Output of a DFT surrogate for known or invented materials.

Q: What does ML-DFT (r2SCAN) give for amorphous Ni58Ta42 oxide (remark: a learned potential made the glass)?
A: The static k value is 15.9.

Q: What does ML-r2SCAN+rVV10 give for cubic lanthanum phosphide (100) deposited on cubic germanium(100), lattice match 2 (remark: this method failed a lab check)?
A: The work of separation per unit area is 1.19 J/m^2.

Q: What does ML-hybrid DFT (HSE06) give for Al on the Ge site (Al(Ge)) in melilite-type Ba2MgGe2O7 (remark: further charges may be stable)?
A: The (0/-) CTL above the VBM is 1.40 eV.

Q: What does ML-DFT (r2SCAN) give for hexagonal Mg5(AsO4)3F in P63/m, hexagonal?
A: The hole effective mass m_p* is 7.8 mₑ.

Q: What does ML-DFT (r2SCAN) give for orthorhombic Y5CoAg2(041) in Pbam, orthorhombic?
A: The surface energy is 1.03 J/m^2.

Task: estimate the ML-DFT (r2SCAN) result for orthorhombic BiMgZnRbO6 in Pna21, orthorhombic.
Answer: modulus of rigidity 23.7 GPa

Task: estimate the ML-hybrid DFT (HSE06) result for As on the Ge site (As(Ge)) in rhombohedral Ge2TeSe in R3m, rhombohedral (remark: further charges may be stable).
Answer: (0/-) CTL above the VBM 0.00 eV

Q: What does ML-DFT (r2SCAN) give for trigonal Ti9Mn3Ge6B2 in P3m1, trigonal?
A: The plasma frequency is 1.75 eV.

Task: estimate the ML-DFT (r2SCAN) result for amorphous Si70La30 oxynitride with 24% N (remark: a learned potential made the glass).
Answer: predicted band gap E_g including band-tail states 3.46 eV

Q: What does ML-DFT (r2SCAN) give for Co–P–N glass (48 at.% Co, 27 at.% P and 25 at.% N) (remark: a learned potential made the glass; the modulus is about 15% above a fully relaxed glass's)?
A: The tensile modulus is 152 GPa.

Task: estimate the ML-HSE06+SOC result for InAs0.4375P0.5625/In0.3125Al0.6875P on GaAs(110) (remark: this method failed a lab check).
Answer: VBM of the first layer relative to the second layer 0.88 eV

Q: What does ML-r2SCAN+rVV10 with HSE06 band edges give for R-3m CaCN2(11-20) on R-3c LaAlO3(01-12)?
A: The VBM of the film relative to the substrate is 0.65 eV.

Task: estimate the ML-r2SCAN+rVV10 result for tellurium zirconium titanium oxide glass (Zr/(Te+Zr+Ti) = 0.46, Ti/(Te+Zr+Ti) = 0.02) (remark: a learned potential made the glass).
Answer: mass per unit volume 5.27 g/cm³

Q: What does an ML model of a learned potential give for Al-Si-Sc-O-N glass (cation ratio Al:Si:Sc = 52:41:7, N/(N+O) = 0.18)?
A: The density (d) is 2.80 g/cm³.

Q: What does ML-r2SCAN+rVV10 with HSE06 band edges give for P-3m1 MgI2(0001) on P4/nmm ThOSe(001)?
A: The VBM of the film relative to the substrate is -0.66 eV.

Task: estimate the ML-DFT (r2SCAN) result for the palladium–silicon anti-site defect pair in tetragonal dipalladium silicide in I4/mmm, tetragonal (charge: 0).
Answer: formation energy of a close antisite pair 2.79 eV

Q: What does ML-r2SCAN+rVV10 give for P3H8Cl5N2NaO2Os in P-1?
A: The hole effective mass m_p* is 18.7 mₑ.

Task: estimate the ML-DFT (r2SCAN) result for triclinic Ca3Ga3N5(10-1) in P-1, triclinic.
Answer: IP 3.43 eV

Task: estimate the ML-DFT (r2SCAN) result for the (213) surface of Zr4VSi3 in I4/mcm.
Answer: vacuum work function 3.80 eV

Q: What does ML-r2SCAN+rVV10 give for triclinic Y4ZrMnGe2Se12 in P-1, triclinic?
A: The CBM effective mass is 1.12 mₑ.

Task: estimate the ML-r2SCAN+rVV10 with HSE06 band edges result for the rock-salt magnesium oxide (100)/orthorhombic AlInN2(010) [wurtzite (10-10)] heterointerface.
Answer: VBM of the film relative to the substrate -1.28 eV

Q: What does ML-r2SCAN+rVV10 give for amorphous Hf75B25 oxynitride with 8% N (remark: a learned potential made the glass)?
A: The formation energy per atom (E_form) is -3.30 eV/atom.

Q: What does ML-r2SCAN+rVV10 with HSE06 band edges give for Fm-3m NiSi2(110) on Cmcm BaZnOS(010) (remark: this method failed a lab check)?
A: The electron barrier height is 0.85 eV.

Task: estimate the ML-r2SCAN+U+rVV10 result for MnSeBr6 in P-1 (at 300 K).
Answer: phonon thermal conductivity of the isotopically pure crystal 0.86 W/mK